Values estimated by a neural network for real and hypothetical materials (not calculations):

* Li4Ca19O21 (P1): ML-r²SCAN maximum phonon wavenumber 603 cm^-1